Estimated by a model fitted to DFT

[ML-HSE06] diamond-cubic Ge, interstitial N atom complexed with B at a substitutional site (Nᵢ–B_Ge) (remark: shallow levels aren't counted): transition level above valence band (0/-1) = 0.69 eV
[ML-estimated r2SCAN] θ-Al₂O₃, interstitial W (Wᵢ) diffusion, charge state +3: migration barrier = 1.58 eV
[ML-estimated r2SCAN] wurtzite ZnO, vacancy-mediated Zr diffusion on the Zn sublattice, charge state -2: migration barrier = 1.4 eV
[surrogate HSE06] wurtzite GaN [P63mc], interstitial Ga next to interstitial vanadium (V, which isn't a vacancy): binding energy (positive if they attract) (between neutral defects) = 1.84 eV
[ML-predicted HSE06] monoclinic HfO2 [P21/c], interstitial F next to interstitial vanadium (V, which isn't a vacancy): binding energy (positive if they attract) (F_i(-1) + vanadium_i(+3) → F_i–vanadium_i(+2)) = 1.1 eV
[ML-estimated HSE06] C-type scandium(III) oxide, complex formed by sodium on the scandium site and boron on the scandium site: binding energy (positive if they attract) (B_Sc(0) + Na_Sc(0) → B_Sc–Na_Sc(0)) = 1.3 eV
[estimated HSE06] HfZrO4 [Pc], Si on Hf's site next to interstitial O, an ordered alloy: binding energy (positive if they attract) (between neutral defects) = 0.92 eV
[estimated HSE06] rock-salt MgO, substitutional Nb impurity at the Mg site complexed with a substitutional Ba impurity at the Mg site (NbMg–BaMg) (remark: shallow levels aren't counted): transition level above valence band (+3/+2) = 2.58 eV
[ML-estimated HSE06] zinc-blende GaAs [F4̄3m], substitutional Nb impurity at the Ga site complexed with a substitutional Cu impurity at the Ga site (NbGa–CuGa): binding energy (positive if they attract) (between neutral defects) = 1.55 eV
[ML-HSE06] rutile GeO2 [P42/mnm], Ta on Ge's site next to a vacancy of O: binding energy (positive if they attract) (between neutral defects) = 0.16 eV
[ML-HSE06] diamond cubic Si [Fd3̄m], Zn at a substitutional site complexed with Ag at a substitutional site (ZnSi–AgSi): binding energy (positive if they attract) (Ag_Si(+1) + Zn_Si(0) → Ag_Si–Zn_Si(+1)) = 1.73 eV
[ML-HSE06] β-Ga₂O₃, vacancy-mediated Se diffusion on the O sublattice, charge state +2: migration barrier = 2.47 eV
[ML-predicted r2SCAN] 3C-SiC, interstitial Zn (Znᵢ) diffusion, charge state 0: migration barrier = 1.53 eV
[ML-estimated HSE06] cubic diamond (C), Si at a substitutional site complexed with Mo at a substitutional site (SiC–MoC): binding energy (positive if they attract) (Mo_C(-1) + Si_C(0) → Mo_C–Si_C(-1)) = -0.45 eV
[estimated HSE06] tetragonal rutile SnO₂, substitutional Sr impurity at the Sn site complexed with a substitutional Cl impurity at the O site (SrSn–ClO): binding energy (positive if they attract) (between neutral defects) = 3.23 eV
[surrogate HSE06] tetragonal SnO, interstitial Li atom complexed with an interstitial H atom (Liᵢ–Hᵢ): binding energy (positive if they attract) (H_i(+1) + Li_i(+1) → H_i–Li_i(+2)) = -0.03 eV